Learned estimates of DFT results for real and hypothetical materials:

ML-r2SCAN run on Co₄GeP₃ (space group P2₁/m, monoclinic), single Ge ↔ Co site swap, charge: 0 finished: energy to exchange two nearby atoms = 3.20 eV
ML-r2SCAN run on Ga₇MgCa₂ (space group P4̄m2, tetragonal), single Ca ↔ Ga site swap, charge: 0 finished: energy to exchange two nearby atoms = 2.19 eV
ML-r2SCAN run on Rb2PtC2 (space group P-3m1), C and Pt on each other's sites, charge: 0 finished: energy to exchange two nearby atoms = 5.15 eV
ML-r2SCAN run on YTiAlSi3Ru9 (space group P-4m2), Al and Ti on each other's sites, charge: 0 finished: energy to exchange two nearby atoms = -0.15 eV